Surrogate-model predictions

* Sm (0001) [P63/mmc]/PrCd (110) [Pm-3m] interface: ML-estimated r2SCAN+rVV10 interfacial work of separation 2.01 J/m2
* film of Ce (111) on PdSi (011): ML-estimated r2SCAN+rVV10 (remark: this method has passed no lab check, and failed one on pairs that react) interfacial work of separation 3.17 J/m2
* LiZnP (110) [F-43m]/NdSF (001) [P4/nmm] interface: ML-estimated r2SCAN+rVV10 interfacial work of separation 0.85 J/m2
* film of Sc (0001) on C-terminated Ti3AlC (001): ML-estimated r2SCAN+rVV10 (remark: this method has passed no lab check, and failed one on pairs that react) interfacial work of separation 3.26 J/m2
* Pd (110) [Fm-3m]/NdSF (001) [P4/nmm] interface: ML-estimated r2SCAN+rVV10 (remark: this method failed a lab check: work of separation) interfacial work of separation 1.93 J/m2
* CsPbF3 (100) [Pm-3m]/Cs2PbCl6 (100) [Fm-3m] interface: ML-estimated r2SCAN+rVV10 interfacial work of separation 0.28 J/m2
* Nb4AlC3 (0001) [P63/mmc]/CuAu (110) [P4/mmm] interface: ML-estimated r2SCAN+rVV10 interfacial work of separation 4.17 J/m2
* CaTiO3 (100) [Pnma]/LaAlO3 (110) [Pm-3m] interface: ML-estimated r2SCAN+rVV10 interfacial work of separation 3.33 J/m2
* I4/mcm W2B(101) on P6/mmm HfB2(11-20): ML-estimated r2SCAN+rVV10 interfacial work of separation 5.39 J/m2
* Pmmn Cu3Al(100) on P-3m1 La2O3(0001): ML-estimated r2SCAN+rVV10 (remark: this method failed a lab check: work of separation) interfacial work of separation 1.07 J/m2
* film of Li (110) on N-terminated tungsten carbide-type TaN (0001): ML-estimated r2SCAN+rVV10 (remark: this method has passed no lab check, and failed one on pairs that react) interfacial work of separation 4.11 J/m2
* film of Pd (111) on Sb2O3 (100): ML-estimated r2SCAN+rVV10 (remark: this method failed a lab check: a work of adhesion's change between two substrates) interfacial work of separation 0.89 J/m2
* VTc (110) [Pm-3m]/Nb5Te4 (100) [I4/m] interface: ML-estimated r2SCAN+rVV10 interfacial work of separation 1.55 J/m2
* Cmce Ga(001) on Pnma Ir2Si(001): ML-estimated r2SCAN+rVV10 interfacial work of separation 2.98 J/m2
* Pm-3m PrB6(111) on P42/mnm MoO2(101): ML-estimated r2SCAN+rVV10 interfacial work of separation 2.13 J/m2
* TaTe2 (20-1) [C2/m]/YCu5 (10-10) [P6/mmm] interface: ML-estimated r2SCAN+rVV10 interfacial work of separation 1.61 J/m2